Estimates, from a fitted model

For each compound: ML-estimated band gap [electron-volts]; ML-estimated compression modulus [GPa]; ML-estimated enthalpy of formation [eV/atom]; ML-estimated high-frequency dielectric constant; ML-estimated Debye temperature [K]
Fe1.5Co0.5GeO4 | 2.44 159 -1.70 4.01 482
ScTl0.87Cs0.13Te2 | 0.68 32.2 -1.07 10.0 170
LiCd4Sb3 | 0.27 40.9 -0.21 17.7 164
Tl2SiTe3 | 0.85 19.5 -0.27 10.9 113
Ag3LiMn2O6 | 1.53 115 -1.31 7.4 324
CuSO3 | 3.18 43.5 -1.14 3.42 343
CdSn0.94Si0.06As2 | 0.31 60 -0.14 13.0 229
La0.98Fe0.95Ga0.05O3 | 2.22 170 -2.85 5.6 465